Estimated by a model fitted to DFT

film of NdPO4 (001) on Mg2Si (110) by ML-estimated r2SCAN+rVV10 -> interface separation energy 1.1 J m-2